## Sr₂TaN₃ (Cmc2₁, No. 36)
ML-r2SCAN results
static dielectric constant: 10.9

## Cd(0001) on top of BaO(110) (rock salt type)
ML-r²SCAN+rVV10 with HSE06 band edges results
electron barrier: 0.68 eV

## GaAlN₂ (Pna2₁, No. 33), O replacing N (O_{N})
ML-HSE06 results
remark: further charges may be stable
transition level above valence band (0/-1): 4.34 eV

## SnTeS homobilayer
ML-r²SCAN+rVV10 results
remark: this method failed a lab check
work of separation: 0.267 J/m²

## EuNi₂ (Fd3̄m, No. 227)
ML-r2SCAN results
shear modulus: 39.8 GPa

## Y₅Ge₃(101̄0)/Cu₂HgSiS₄(010) Schottky contact
ML-r²SCAN+rVV10 with HSE06 band edges results
remark: this method failed a lab check
electron barrier: 0.69 eV

## SnAs₂O₆ (P3̄1m, No. 162)
ML-r2SCAN results
predicted band gap: 2.05 eV

## Cu₂CdSiTe₄(110)/cubic BaGeO₃(110) interface, lattice match 3
ML-r²SCAN+rVV10 results
remark: this method failed a lab check
work of separation: 0.79 J/m²